Predictions of a model fitted to DFT for known or invented materials (not first-principles results)

We ran ML-r2SCAN+rVV10 on Pd(110) [Fm-3m] on top of AlGaN2(010) [Pmc21] [wurtzite (10-10)] and found that its minimum atom–atom distance between film and substrate is 2.06 angstrom.
When BaO9Ru4 in P321, No. 150 is calculated with ML-r²SCAN, the energy difference between the first and second conduction bands is 0.04 eV.
We ran ML-r²SCAN on SrMo2TeO9 in P21 and found that its electronic polarizability is 22.2 Å³ per formula unit.
When BHO4Zn2 in P21, No. 4 (at T = 300 K) is calculated with ML-r²SCAN, the percentage of κ_lat carried by phonon coherences is 6.5.